Machine-learning estimates, not calculations

Task: estimate the ML-r2SCAN+rVV10 result for Fm-3m Ir(110) on Pm-3m TmMg(100).
Answer: work of separation W_sep 4.98 J/m2

Task: estimate the ML-r2SCAN+rVV10 result for cubic Nb₃Sn(100) on top of orthorhombic Ca₃VN₃(100) (remark: this method failed a lab check: work of separation).
Answer: work of separation W_sep 1.51 J/m2

Q: What does ML-r2SCAN+rVV10 give for orthorhombic PtGe₂(010) on top of rhombohedral Al₂O₃(0001) (remark: this method failed a lab check: work of separation)?
A: The work of separation W_sep is 0.73 J/m2.

Task: estimate the ML-r2SCAN+rVV10 result for cubic Ti₃AlC(110) on top of tetragonal V₃B₂(201).
Answer: work of separation W_sep 4.84 J/m2

Task: estimate the ML-r2SCAN+rVV10 result for tetragonal AuI(001) on top of TiO₂(100) (P4₂/mnm).
Answer: work of separation W_sep 0.24 J/m2

Task: estimate the ML-r2SCAN+rVV10 result for cubic NiO(100) on top of monoclinic Ag₂SiS₃(001).
Answer: work of separation W_sep 0.76 J/m2

Q: What does ML-r2SCAN+rVV10 give for cubic SrTl(110) on top of cubic ThRh₃(111)?
A: The work of separation W_sep is 2.24 J/m2.

Q: What does ML-r2SCAN+rVV10 give for hexagonal CrSi₂(101̄0) on top of orthorhombic SiS₂(010)?
A: The work of separation W_sep is 1.04 J/m2.

Q: What does ML-r2SCAN+rVV10 give for R-3m B13C2(01-15) on Pm-3m TiRu(100)?
A: The work of separation W_sep is 4.57 J/m2.

Task: estimate the ML-r2SCAN+rVV10 result for cubic TiTc(100) on top of cubic TiRu(100).
Answer: work of separation W_sep 7.57 J/m2

Q: What does ML-r2SCAN+rVV10 give for cubic YZn(111) on top of cubic SrO(100) (remark: this method failed a lab check: work of separation)?
A: The work of separation W_sep is 1.1 J/m2.

Task: estimate the ML-r2SCAN+rVV10 result for orthorhombic Cu₂SnTe₃(101) on top of cubic PbS(111) (remark: this method failed a lab check: work of separation).
Answer: work of separation W_sep 0.4 J/m2

Q: What does ML-r2SCAN+rVV10 give for hexagonal ThNi₂(101̄0) on top of orthorhombic Fe₃Al₂Si₄(010)?
A: The work of separation W_sep is 4.77 J/m2.

Task: estimate the ML-r2SCAN+rVV10 result for P63/mcm Ti5Si3(0001) on R-3m Bi4Se3(0001).
Answer: work of separation W_sep 2.62 J/m2

Task: estimate the ML-r2SCAN+rVV10 result for tetragonal Gd₂BiO₂(001) on top of tetragonal Ni₂B(101).
Answer: work of separation W_sep 2.83 J/m2

Task: estimate the ML-r2SCAN+rVV10 result for cubic Mo(110) on top of cubic AlP(111)A (remark: this method failed a lab check: work of separation).
Answer: work of separation W_sep 3 J/m2

Q: What does ML-r2SCAN+rVV10 give for orthorhombic Hf₃AlN(001) on top of hexagonal Pt₂B(0001)?
A: The work of separation W_sep is 4.52 J/m2.

Q: What does ML-r2SCAN+rVV10 give for cubic TiTc(100) on top of trigonal Ti₂O(0001)?
A: The work of separation W_sep is 5.86 J/m2.

Q: What does ML-r2SCAN+rVV10 give for I4/mmm NbGa3(001) on I41md NbP(001)?
A: The work of separation W_sep is 3.88 J/m2.

Task: estimate the ML-r2SCAN+rVV10 result for tetragonal Pd₄Se(001) on top of TiO₂(112) (I4₁/amd) (remark: this method failed a lab check: work of separation).
Answer: work of separation W_sep 1.08 J/m2

Q: What does ML-r2SCAN+rVV10 give for cubic LiGa(111) on top of hexagonal CdS(0001)A (remark: this method failed a lab check: work of separation)?
A: The work of separation W_sep is 1.5 J/m2.

Q: What does ML-r2SCAN+rVV10 give for La(001) on WB(110) (remark: this method has passed no lab check, and failed one on pairs that react)?
A: The work of separation W_sep is 2.91 J/m2.

Q: What does ML-r2SCAN+rVV10 give for cubic ScPt(111) on top of cubic Rh₂P(110)?
A: The work of separation W_sep is 3.12 J/m2.

Task: estimate the ML-r2SCAN+rVV10 result for cubic YSe(100) on top of cubic Mg₂Sn(110) (remark: this method failed a lab check: work of separation).
Answer: work of separation W_sep 0.74 J/m2